Machine-learning estimates, not calculations

At the ML-HSE06 level, the Ge_Al-Sc_Al pair in zinc-blende AlAs shows a binding energy (Fermi level at mid-gap) of 0.03 eV.
At the ML-estimated HSE06 level, a complex of one I atom in place of a host N atom and a single Zr atom replacing Si at nearest-neighbour separation in beta-Si3N4 shows a binding energy (positive if they attract) (I_N(+2) + Zr_Si(0) → I_N–Zr_Si(+2)) of 0.59 eV.
At the ML-HSE06 level, Zn at a site normally held by Mo and Cl occupying one S site on neighbouring sites in bulk 2H-MoS2 (remark: shallow levels aren't counted) shows a ε(-1/-2) referenced to the valence band edge of 0.93 eV.
At the ML-predicted HSE06 level, the Be_Y substitutional defect and Al substituting for Y on neighbouring sites in cubic Y2O3 shows an energy lowering upon pairing, Al_Y(0) + Be_Y(0) → Al_Y–Be_Y(0) of 0.64 eV.
At the ML-estimated r2SCAN level, Al(i) [+3] in ZnS (space group F-43m) (zinc-blende) shows a diffusion barrier of 1.62 eV.
At the ML-predicted HSE06 level, the Re-on-Si substitution next to Sn at a site normally held by Si in HfSiO4 (space group I41/amd) shows a pair binding energy for a Fermi level at the valence band's top of -0.22 eV.
At the surrogate HSE06 level, a complex of Br at a N site and a Ti atom occupying a Ga site in wurtzite GaN (remark: shallow levels aren't counted) shows a +2/0 level relative to the VBM of 2.86 eV.
According to ML-HSE06, a complex of C substituting for Si and Te at a C site in 4H-SiC has an association energy for C_Si(0) + Te_C(+2) → C_Si–Te_C(+2) of 1.45 eV.
According to surrogate HSE06, the Ga_Si-N_i complex in diamond cubic Si (space group Fd-3m) has a Fermi-level-dependent binding energy at mid-gap of 0.86 eV.
According to ML-estimated HSE06, the Pd interstitial, q = +1 in bixbyite In2O3 has a migration energy of 0.77 eV.
At the ML-predicted HSE06 level, Cl in place of one O atom paired with a missing Si atom in ZrSiO4 (space group I41/amd) shows a binding energy in the neutral charge state of 7.01 eV.
At the ML-HSE06 level, interstitial Cu next to interstitial O in α-Al2O3 (space group R-3c) (remark: shallow levels aren't counted) shows a E(+2/+1) − E_VBM of 2.56 eV.